Q: What does ML-r²SCAN with hybrid band edges give for amorphous Sc0.9Pr0.1O1.5 on a SiGe3 substrate (remark: a learned potential made the glass; this method failed a lab check; 4f levels left out)?
A: The conduction band offset (barrier for electrons) is 2.36 eV.

Q: What does ML-r²SCAN with hybrid band edges give for amorphous Sm0.7In0.3O1.5 on an InGaAs2 substrate (remark: a learned potential made the glass; this method failed a lab check; 4f levels left out)?
A: The conduction band offset (barrier for electrons) is 1.47 eV.

Q: What does ML-r²SCAN with hybrid band edges give for amorphous Dy2O3 on a 4H-SiC substrate (remark: a learned potential made the glass; this method failed a lab check; 4f levels left out)?
A: The conduction band offset (barrier for electrons) is -0.31 eV.

Q: What does ML-r²SCAN with hybrid band edges, after melting in r²SCAN give for amorphous Hf0.8P0.2O1.8N0.2 on an InGaAs2 substrate (remark: this method failed a lab check)?
A: The conduction band offset (barrier for electrons) is 3.05 eV.

Task: estimate the ML-r²SCAN with hybrid band edges result for amorphous Nd0.8Ta0.2O1.7 on a GaN substrate (remark: a learned potential made the glass; this method failed a lab check; 4f levels left out).
Answer: conduction band offset (barrier for electrons) 1.64 eV

Task: estimate the ML-r²SCAN with hybrid band edges result for amorphous Be0.9Si0.1O1.1 on monolayer MoS2 (remark: a learned potential made the glass; this method failed a lab check).
Answer: conduction band offset (barrier for electrons) 3.71 eV

Q: What does ML-r²SCAN with hybrid band edges give for amorphous Nb0.7Sr0.3O2.05 on GaN (remark: a learned potential made the glass; this method failed a lab check)?
A: The conduction band offset (barrier for electrons) is 1.28 eV.

Task: estimate the ML-r²SCAN with hybrid band edges result for amorphous Nb0.6Ge0.4O2.3 on GaN (remark: a learned potential made the glass; this method failed a lab check).
Answer: conduction band offset (barrier for electrons) 1.10 eV

Q: What does ML-r²SCAN with hybrid band edges give for amorphous Ge0.6Al0.4O1.54N0.17 on a 3C-SiC substrate (remark: a learned potential made the glass; this method failed a lab check)?
A: The conduction band offset (barrier for electrons) is 0.99 eV.

Q: What does ML-r²SCAN with hybrid band edges give for amorphous PrO1.71Ca0.19 on an InGaAs2 substrate (remark: a learned potential made the glass; this method failed a lab check; 4f levels left out)?
A: The conduction band offset (barrier for electrons) is 2.49 eV.

Q: What does ML-r²SCAN with hybrid band edges give for amorphous La0.6Zr0.4O1.03N0.44 on a monolayer MoTe2 substrate (remark: a learned potential made the glass; this method failed a lab check)?
A: The conduction band offset (barrier for electrons) is 2.33 eV.

Task: estimate the ML-r²SCAN with hybrid band edges result for amorphous Al0.6Y0.4O1.29N0.14 on a monolayer MoSe2 substrate (remark: a learned potential made the glass; this method failed a lab check).
Answer: conduction band offset (barrier for electrons) 2.44 eV

Q: What does ML-r²SCAN with hybrid band edges give for amorphous Ti0.8Tm0.2O1.9 on a GaN substrate (remark: a learned potential made the glass; this method failed a lab check; 4f levels left out)?
A: The conduction band offset (barrier for electrons) is 0.71 eV.

Q: What does ML-r²SCAN with hybrid band edges give for amorphous Al0.5Ta0.5O1.71Ho0.19 on 4H-SiC (remark: a learned potential made the glass; this method failed a lab check; 4f levels left out)?
A: The conduction band offset (barrier for electrons) is 0.44 eV.

Task: estimate the ML-r²SCAN with hybrid band edges result for amorphous Nb0.6Zr0.4O1.4N0.6 on a 4H-SiC substrate (remark: a learned potential made the glass; this method failed a lab check).
Answer: conduction band offset (barrier for electrons) -0.82 eV

Q: What does ML-r²SCAN with hybrid band edges give for amorphous Sc0.7Tm0.3O0.91N0.39 on a GaN substrate (remark: a learned potential made the glass; this method failed a lab check; 4f levels left out)?
A: The conduction band offset (barrier for electrons) is 1.06 eV.